Rough figures, taken from calculations and perturbed at random

At the approximate DFT-HSE06 level, the Mg-C pair (Mg_Hf–C_O) in monoclinic hafnia (P2_1/c, #14) shows a binding energy of the complex for C_O^{••} + Mg_Hf′′ → (C_O-Mg_Hf)^{×} (positive if bound) of 2.18 eV.